# Values estimated by a neural network for known or invented materials (not first-principles results)

NaTaI6 (space group R-3, no. 148), selenium-on-iodine substitution (Se_I); ML-HSE06 (remark: further charges may be stable); trap level Et − Ev (0/−): 0.77 eV
Sr2Zn9Cu4Ni13 (space group P-3m1); ML-r2SCAN; plasma energy ħω_p: 3.63 eV
AgMg(110) on ZrO2(001) (tetragonal zirconia structure); ML-r²SCAN+rVV10 with HSE06 band edges; n-type Schottky barrier: 0.82 eV
Ba4S2Cl5 (space group Immm), (010) surface; ML-r²SCAN+rVV10; specific surface energy: 0.34 J/m2